Machine-learning estimates, not calculations

estimated hybrid DFT (HSE06) predicts that manganese in an interstitial position paired with a lutetium dopant on a hafnium site (Mn_i–Lu_Hf) in m-hafnium(IV) oxide has a binding energy of the complex (neutral pair from neutral constituents, isolated defects minus complex) of 3.37 eV.